Crystal & Space group & System & Theory & Remark & Result \\
\hline
Cu2Al2TeS3 & C2 & Cl_i center & an ML model of the study of a defect (r2SCAN, against HSE06's band edges) & further charges may be stable & defect's formation energy in mid-gap, under the growth that favours it 2.86 eV \\
NaCuP2S6 & I4/mcm & - & ML-r²SCAN & - & estimated band gap 1.60 eV \\
MgI2·2H2O & C2/m & - & ML-r2SCAN+rVV10 & - & electron effective mass 0.33 electron masses \\
(10-10)-oriented Co3GaNb2 surface & P6/mmm & - & ML-r²SCAN & - & work function 4.63 eV \\